Surrogate-model predictions

1. P-43m Cu3TaTe4(100) on Pm-3m ScF3(110): ML-predicted r²SCAN+rVV10 ideal work of separation 0.34 J/m2
2. cubic YB12(111) on a bcc Mo(111) substrate: ML-predicted r²SCAN+rVV10 ideal work of separation 5.09 J/m2
3. orthorhombic Fe3Al2Si4(010) on a hexagonal Hf(10-11) substrate: ML-predicted r²SCAN+rVV10 ideal work of separation 3.97 J/m2
4. orthorhombic W2C(101) on a fcc Th(100) substrate: ML-predicted r²SCAN+rVV10 ideal work of separation 3.94 J/m2
5. cubic SrTl(111) on a hexagonal Mg(0001) substrate: ML-predicted r²SCAN+rVV10 ideal work of separation 1.27 J/m2
6. hexagonal VP(10-10) on a cubic Ge(110) substrate: ML-predicted r²SCAN+rVV10 (remark: this method failed a lab check: work of separation) ideal work of separation 1.72 J/m2
7. trigonal ZrTe2(0001) on a cubic Ir(100) substrate: ML-predicted r²SCAN+rVV10 ideal work of separation 1.7 J/m2
8. cubic LaRu2(100) on an orthorhombic Ir3Si4(100) substrate: ML-predicted r²SCAN+rVV10 ideal work of separation 3.99 J/m2
9. rock salt-structured LiF(001)–Sr(001) interface: ML-predicted r²SCAN+rVV10 (remark: this method failed a lab check: a work of adhesion's change between two substrates) ideal work of separation 0.24 J/m2
10. hcp Os(0001) on a tetragonal Th2N2Te(101) substrate: ML-predicted r²SCAN+rVV10 (remark: this method failed a lab check: work of separation) ideal work of separation 1.58 J/m2
11. spinel-structured ZnGa2O4(001)–TiAl(101) interface: ML-predicted r²SCAN+rVV10 (remark: this method failed a lab check: a work of adhesion's change between two substrates) ideal work of separation 1.72 J/m2
12. fcc Ag(110) on a hexagonal Mg(0001) substrate: ML-predicted r²SCAN+rVV10 ideal work of separation 1.77 J/m2
13. tetragonal HfH2(112) on a cubic AgSbF6(110) substrate: ML-predicted r²SCAN+rVV10 (remark: this method failed a lab check: work of separation) ideal work of separation 3.49 J/m2
14. tetragonal TiAl3(101) on a rutile RuO2(101) substrate: ML-predicted r²SCAN+rVV10 ideal work of separation 4.5 J/m2
15. hexagonal Ti(10-10) on a hexagonal BeO(10-10) substrate: ML-predicted r²SCAN+rVV10 (remark: this method failed a lab check: work of separation) ideal work of separation 1.73 J/m2
16. monoclinic Ga2Se3(010) on a cubic Ge(100) substrate: ML-predicted r²SCAN+rVV10 ideal work of separation 0.9 J/m2